About these data: all values are estimated by a machine-learned model of the named method and are neither calculated nor measured. Some random noise has been added.

For a Mn–W defect pair (Mn_i–W_Si) in diamond cubic Si, the pair binding energy (> 0 is attractive) for neutral pair from neutral constituents expected from ML-hybrid DFT (HSE06) is 2.1 eV.
The ML-DFT (r2SCAN) functional places the segregation energy (final minus initial energy as the dopant leaves the semiconductor interior for the best interface site) for P at a site normally held by Ge at the boundary between Ge (111) and a film of In (remark: an idealized interface) at about -0.9 eV.
Entry for a pair made of an interstitial Zn atom and a substitutional Cd dopant in Si: ML-hybrid DFT (HSE06) binding energy for neutral defects (energy released on pairing) = about 1.7 eV.
Note that the ML-hybrid DFT (HSE06) binding energy (positive if they attract) (between neutral defects) for a substitutional Ba impurity at the Ti site next to an O interstitial (Ba_Ti–O_i) in anatase titania (I4_1/amd, no. 141) is 0.3 eV.
Property: bulk-to-interface segregation energy; system: the O_i defect in the interfacial region of amorphous In0.8Nb0.2O1.7/Si (100) (remark: an idealized interface; a learned potential made the glass); ML-DFT (r2SCAN) value: -1.8 eV.
Next is Au (001) on TaN-terminated Ta2N (10-11) with 9.9 atoms of B per square nanometre between them (remark: this method has passed no lab check, and failed one on pairs that react), where ML-r²SCAN+rVV10 puts the interfacial work of separation at 2.62 J m⁻².
If you need the relaxed work of separation for MoO2 (-101) covered first with an amount of F equivalent to 0.87 ML and then with Ag (111) (remark: this method has passed no lab check, and failed one on pairs that react), ML-r²SCAN+rVV10 gives about 1.5 J m⁻².
